Task: estimate the ML-DFT (r2SCAN) result for indium monosulfide (I4/mmm).
Answer: elastic constant (C66) 45.9 GPa

Q: What does ML-r2SCAN + SOC give for NiPt4S5 (P42/mmc)?
A: The valence spin splitting coefficient α is 0.0000 eV Å.

Task: estimate the ML-DFT (r2SCAN) result for CaY (Cmcm).
Answer: elastic constant (C44) 16.6 GPa

Q: What does ML-r2SCAN+rVV10 give for N18H10Ca2NiO14 (P-1)?
A: The longitudinal sound speed is 4.80 km/s.

Task: estimate the ML-DFT (r2SCAN) result for Na3BaSi3 (C2/m).
Answer: interband ε2 (1.25 eV) 7.8

Task: estimate the ML-r2SCAN shifted to the HSE06 gap result for BaZnF6 (C2/m).
Answer: birefringence at 589 nm 1.30

Task: estimate the ML-DFT (r2SCAN) result for Ba4Zr3O10 (I4/mmm).
Answer: vibrational free energy (100 K) 46.8 meV/atom

Task: estimate the ML-r2SCAN+rVV10 result for Ti3SeO3 (P21/m).
Answer: resistivity times mean free path along best axis 26.0 ×10⁻¹⁶ Ω m²